Estimates, from a fitted model

For each compound: ML-estimated elastic constant C33 [GPa]; ML-estimated thermal conductivity [W/(m K)]; ML-estimated α_L [10⁻⁶/K]
B4Ga3O12Tb: 245, 4.70, 6.9
Zn0.97Co0.03V2O4: 253, 7.1, 7.8
Dy0.4Lu0.6: 81, 10.7, 9.8
H4C4Br3: 19.4, 2.36, 35.5
Mg0.044Ti0.044Al0.912N0.97Si0.03: 333, 16.8, 3.9
B2GaMo5 (I4/mcm): 395, 23.0, 7.6
Ba0.4Ca0.6HF: 76, 2.13, 19.4
Te4Cd3Ni: 67, 1.18, 10.5
Pb0.94B0.06O2: 235, 6.3, 5.3
Eu3ZrAl2: 65, 4.50, 19.3
InTi3: 213, 6.9, 10.9
Dy3Ni29P10Si4: 273, 11.0, 12.4
Sc0.27Al0.73N: 259, 10.9, 4.6
trigonal GaPSe4 (P3_121, No. 152): 44.1, 1.79, 12.4
Ni2Zn: 247, 49.8, 13.8
SnS1.24Se0.76: 31.4, 4.06, 11.6
PtSi2: 229, 30.1, 9.8
LuRu2B2C: 359, 19.6, 7.2
Ho0.97Er0.03: 78, 9.4, 10.6
Al2Mg: 108, 149, 20.3
KNd4O6PrSe2: 123, 1.99, 11.8
ClFeSe: 29.7, 3.46, 20.3
Co3ErGa2: 247, 15.1, 11.5
Mg0.97Al0.03O2H2: 53, 13.7, 14.3